Machine-learning estimates (not first-principles results).

ML-r²SCAN predicts that MgV3GaFe3O2 (space group Cmcm) has a K0 of 140 GPa.

ML-r²SCAN predicts that MnRuIr4 (space group Pmmm) has a K0 of 304 GPa.

ML-r²SCAN gives Ca3DyC8 (space group P4/mmm) a K0 of 84 GPa.

ML-r²SCAN gives YSmCu10 (space group R3m) a K0 of 118 GPa.

ML-r2SCAN+rVV10 predicts that RbGaTe2 (space group C2/c) has a K0 of 17.5 GPa.

ML-r²SCAN predicts that Mn3RuC4 (space group C2/m) has a K0 of 244 GPa.

ML-r2SCAN+rVV10 predicts that NaLiCuAsS4 (space group I-4) has a K0 of 42.2 GPa.

ML-PBEsol gives W5Ga3 (space group I4/mcm) a K0 of 249 GPa.